Surrogate-model predictions

## Si3Ge (110) [diamond structure (100)] covered by phosphorus (010)
surrogate r²SCAN+rVV10 results
work per unit area to separate the interface into two free surfaces: 0.8 J/m2

## RbDyO2 (0001) covered by CaIn2P2 (0001)
surrogate r²SCAN+rVV10 results
work per unit area to separate the interface into two free surfaces: 0.4 J/m2

## cesium tellurium chloride (110) covered by barium stannate (110)
surrogate r²SCAN+rVV10 results
work per unit area to separate the interface into two free surfaces: 0.78 J/m2

## magnesium selenide (100) covered by copper(I) bromide (110)
surrogate r²SCAN+rVV10 results
work per unit area to separate the interface into two free surfaces: 0.43 J/m2

## potassium chloride (110) covered by erbium (0001)
surrogate r²SCAN+rVV10 results
remark: this method failed a lab check: work of separation
work per unit area to separate the interface into two free surfaces: 0.47 J/m2

## niobium phosphide (101) covered by TaNi2 (110)
surrogate r²SCAN+rVV10 results
work per unit area to separate the interface into two free surfaces: 3.85 J/m2

## calcium fluoride (111) covered by hafnium (10-10)
surrogate r²SCAN+rVV10 results
remark: this method failed a lab check: work of separation
work per unit area to separate the interface into two free surfaces: 1.04 J/m2

## zinc (0001) covered by beryllium (10-10)
surrogate r²SCAN+rVV10 results
work per unit area to separate the interface into two free surfaces: 2.02 J/m2

## scandium vanadate (101) covered by iron (111)
surrogate r²SCAN+rVV10 results
remark: this method failed a lab check: work of separation
work per unit area to separate the interface into two free surfaces: 1.44 J/m2

## P63/mmc NiAs(10-10) on C2/m HgCdO2(100)
surrogate r²SCAN+rVV10 results
remark: this method failed a lab check: work of separation
work per unit area to separate the interface into two free surfaces: 0.66 J/m2

## barium zirconate (100) covered by potassium magnesium fluoride (100)
surrogate r²SCAN+rVV10 results
work per unit area to separate the interface into two free surfaces: 0.83 J/m2

## CuAu (101) covered by gold (100)
surrogate r²SCAN+rVV10 results
work per unit area to separate the interface into two free surfaces: 2.6 J/m2